Rough figures, taken from calculations and perturbed at random

Within approximate HSE06, a vacancy–tin defect pair (VGa–SnGa) in IGZO (space group P2/m, No. 10) (ordered alloy structure) (remark: the host may rearrange around Sn_Ga–v_Ga(+1)) is found to have a (-2/+1) level relative to the valence band maximum of 1.4 eV.